Estimated by a model fitted to DFT

When C in an interstitial position adjacent to Zr-site Ta (C_i–Ta_Zr) in HfZrO4 in Pc (ordered arrangement of the alloy atoms) is calculated with ML-predicted HSE06 hybrid DFT, the pair binding energy (> 0 is attractive) for (Ta_Zr-C_i)^{-1} from Ta_Zr^{+1} + C_i^{-2} is 0.94 eV.
When Mn in an interstitial position adjacent to Zr-site In (Mn_i–In_Zr) in monoclinic ZrO2 in P21/c is calculated with surrogate HSE06 hybrid DFT, the pair binding energy (> 0 is attractive) for (In_Zr-Mn_i)^{-2} from In_Zr^{-1} + Mn_i^{-1} is 0.07 eV.
When the Zn self-interstitial adjacent to Zn-site Al (Zn_i–Al_Zn) in ZnO is calculated with ML-estimated HSE06 hybrid DFT (remark: shallow levels aren't counted), the trap depth Ec − Et (+3/+1) is 0.19 eV.
We ran ML-estimated HSE06 hybrid DFT on C-site Ge adjacent to Si-site B (Ge_C–B_Si) in 3C-SiC (remark: shallow levels aren't counted) and found that its trap level Et − Ev (+1/0) is 0.49 eV.
We ran ML-HSE06 hybrid DFT on Al on Hf's site next to Si on O's site in monoclinic HfO2 in P21/c (remark: shallow levels aren't counted) and found that its trap depth Ec − Et (-2/-3) is 1.77 eV.
When the N self-interstitial adjacent to Ga-site Nb (N_i–Nb_Ga) in GaN is calculated with ML-HSE06 hybrid DFT (remark: shallow levels aren't counted), the acceptor ionization energy (0/-1) is 3.12 eV.
When a vacant O site adjacent to Ga-site Mn (Va_O–Mn_Ga) in β-Ga2O3 is calculated with surrogate HSE06 hybrid DFT (remark: shallow levels aren't counted), the trap depth Ec − Et (+1/-1) is 0.94 eV.
When P migration by the vacancy mechanism in BeO in P63mc (wurtzite, on O's site, paired with a vacancy of O, charge +1) is calculated with ML-predicted r2SCAN meta-GGA, the migration barrier is 2.9 eV.
When Al-site Zn adjacent to Al-site Li (Zn_Al–Li_Al) in α-Al2O3 is calculated with estimated HSE06 hybrid DFT (remark: shallow levels aren't counted), the acceptor ionization energy (0/-1) is 1.17 eV.
We ran ML-predicted r2SCAN meta-GGA on migration of the N_Ti–Va_Ti pair in C54 TiSi2 in Fddd and found that its migration barrier is 3.74 eV.
When interstitial C next to interstitial Cl in alpha-quartz GeO2 in P3121 is calculated with estimated HSE06 hybrid DFT, the pair binding energy (> 0 is attractive) for (C_i-Cl_i)^{+3} from C_i^{+2} + Cl_i^{+1} is -0.82 eV.
We ran ML-predicted HSE06 hybrid DFT on O-site P adjacent to Ti-site Ag (P_O–Ag_Ti) in anatase (TiO2) and found that its pair binding energy (> 0 is attractive) for neutral defects is 5.45 eV.